ML-r2SCAN+rVV10 predicts that amorphous 61Ta2O5–36P2O5–3Nb2O5 (mol%) (remark: a learned potential made the glass) has an average cation coordination number of 5.02.
ML-r2SCAN gives Ba2Mg(BO3)2 in R-3m a phonon free energy Fph(100 K) of 83.6 meV per atom.